Rough figures, taken from calculations and perturbed at random

θ-Al2O3 (C2/m), Ga at an Al site paired with a vacant O site; approximate HSE06 (remark: Ga_Al–v_O(+2) has rearranged away from the named sites); energy of the +2/0 transition above the valence band top: 2.79 eV
HfO2 (Pca21), substitutional N on the O site with substitutional Y on the Hf site as its nearest neighbour; approximate HSE06; binding energy with the Fermi level at mid-gap: -0.62 eV
diamond cubic Si (Fd-3m), nearest-neighbor pair of a Co_i interstitial and Zn on the Si site; approximate HSE06; neutral binding energy: 1.45 eV